# Estimates from a network trained on simulations for known or invented materials

Q: What does ML-DFT-r2SCAN give for InSi₂BiN₂O₄ (Pc)?
A: The static dielectric constant is 13.2.

Q: What does ML-r²SCAN with HSE06 band edges give for the calcium self-interstitial (Caᵢ) in orthorhombic Ca₂Ge (remark: further charges may be stable)?
A: The transition level above valence band (+1/0) is 0.69 eV.

Task: estimate the ML-DFT-r2SCAN result for V₂Ru₃Zn (P4/mmm).
Answer: plasma frequency 3.43 eV

Q: What does ML-DFT-r2SCAN give for a neutral missing lanthanum atom (VLa) in La₂Cu₃Ge (Fmmm) (lanthanum chemical potential at its upper limit)?
A: The formation energy is 3.47 eV.

Q: What does ML-DFT-r2SCAN give for MgPd₂In₃ (Cmcm)?
A: The plasma frequency is 5.06 eV.

Q: What does ML-r²SCAN+rVV10 give for amorphous SrO/Al₂O₃-doped SiO₂ (16.9 mol% SrO and 5.8 mol% Al₂O₃) (remark: a learned potential made the glass)?
A: The density is 2.71 g/cm³.

Q: What does ML-DFT-r2SCAN give for SrTiGa₂HgPd₂ (Cmmm)?
A: The bulk modulus is 85 GPa.

Q: What does ML-DFT-r2SCAN give for BaIn₂Sn₂BAs₃S₁₂ (Pnma)?
A: The hole mass is 2.58 m_e.